Estimates, from a fitted model

For each compound: ML-estimated highest zone-center phonon frequency [cm⁻¹]; ML-estimated linear thermal expansion coefficient [10⁻⁶/K]; ML-estimated Debye characteristic temperature [kelvin]; ML-estimated melting temperature [K]; ML-estimated Youngs modulus [GPa]
Sr2CBr 685 18.9 239 1475 51
NaCl-type dysprosium monoselenide 180 13.2 217 2466 91
Au1 C2 Na1 Rb1 1722 25.4 190 964 37.3
SiC4N8H14S2Br6 3335 32.0 191 411 12.4
Cl3 F5 Mn1 O5 Si1 1187 25.1 235 367 25.8
Sr4.96Ca0.04Sn2P6 337 12.7 293 1472 72
Cu1 Mn1 O6 Sm2 634 10.2 413 1800 171
Ti0.8Nb0.2IrTe4 260 13.5 187 1339 61
Cs2RbTbCl6 274 31.6 156 1147 21.3
B2 Li4 O6 Zn1 1335 15.4 579 1269 105
Hg1 Li1 Te4 257 19.9 158 767 35.2
Li1 Mo1 O4 Rb1 934 28.8 248 1037 30.8
Fe1 O7 V1 W1 (space group P-1, triclinic) 1014 3.1 347 1315 85
MgPt2PdO6 (space group Cmmm) 683 7.0 399 1596 190
NRb4F 321 32.2 148 671 19.0
Ni1 P1 Pd1 378 13.6 267 1266 101
Au5 Cl21 Dy2 393 26.6 124 483 16.3
Br3 Co1 H15 N5 3118 25.8 285 505 25.0
I1 N1 (space group P-3m1, trigonal) 1060 42.6 123 356 17.6
Ir2 K1 Rh1 250 11.9 219 1531 152
BaH2CBrS3 2501 23.1 199 713 24.5
Nd2 O6 Pb1 Sr1 (space group P2_1/c, monoclinic) 601 9.8 357 2099 143
F1 Hg1 Ni2 309 17.5 211 1059 83
Li2NaAlF6 688 24.7 531 1045 84
Fe3 Ga1 Li2 O8 667 11.7 545 1424 155
Br2 Fe2 O15 S2 Zn1 1163 14.7 334 786 59
Ca6 Co2 Mo2 O16 Pd1 783 12.7 452 1611 147
Ho3 O25 Rb2 Si6 Ta3 1121 3.8 421 1894 141
P7 Si4 Sr1 Yb1 (space group P6_3mc, hexagonal) 534 6.7 384 1620 100
ScAlSn 304 14.9 367 1490 118
orthorhombic perovskite GdCoO3 668 9.8 465 2051 236
Co4 La1 P12 476 8.6 615 1602 271